# ML estimates for real and hypothetical materials (not first-principles results)

Task: estimate the ML-r²SCAN result for Ga8La2Pd (C2/m).
Answer: resistivity × MFP, worst axis 30.8 ×10⁻¹⁶ Ω m²

Q: What does ML-r²SCAN give for Ca2Sc6Ga2Co (Pmmn)?
A: The resistivity × MFP, worst axis is 85 ×10⁻¹⁶ Ω m².

Q: What does ML-r²SCAN give for SrMg4Zn4 (P42/nmc)?
A: The resistivity × MFP, worst axis is 19.8 ×10⁻¹⁶ Ω m².

Task: estimate the ML-r²SCAN result for CaCoPt2Si2 (Cmmm).
Answer: resistivity × MFP, worst axis 24.1 ×10⁻¹⁶ Ω m²